Predictions of a model fitted to DFT for known or invented materials (not first-principles results).

[ML-hybrid DFT (HSE06)] ZnSbF5 (Cc): estimated bandgap energy = 5.70 eV
[ML-r2SCAN+rVV10] bilayer RbRe2O4F7 (remark: this method failed a lab check): work of separation W_sep = 0.287 J/m²